Estimates from a network trained on simulations for possibly hypothetical materials (not calculations).

Calculations on 1L SnS2 on a Zr(0001) electrode with ML-r2SCAN+rVV10 yield a unrelaxed work of separation of 8.72 J/m². Calculations on monolayer BiOI on ZrSiS with ML-r2SCAN+rVV10 yield a unrelaxed work of separation of 0.25 J/m². With ML-r2SCAN+rVV10, we obtain for 1L GaTe on a Fe(110) electrode a unrelaxed work of separation of 1.20 J/m². With ML-r2SCAN+rVV10, we obtain for 1L MoSe2 on a Ti(10-11) electrode a unrelaxed work of separation of 2.52 J/m². With ML-r2SCAN+rVV10, we obtain for 1L BiOBr on a Cu(100) electrode a unrelaxed work of separation of 0.50 J/m². Calculations on 1L BiOCl on a WSi2(110) electrode with ML-r2SCAN+rVV10 yield a unrelaxed work of separation of 0.50 J/m². With ML-r2SCAN+rVV10, we obtain for 1L BiOBr on a Cu(110) electrode a unrelaxed work of separation of 0.55 J/m². Calculations on monolayer SnSe2 on Td-WTe2 with ML-r2SCAN+rVV10 yield a unrelaxed work of separation of 0.25 J/m².